# Neural-network predictions for real and hypothetical materials (not simulated directly)

Calculations on Li2CoCrS4 [P1] with ML-r2SCAN with spin–orbit coupling yield a spin-splitting energy ΔE (CB) of 0.3 meV.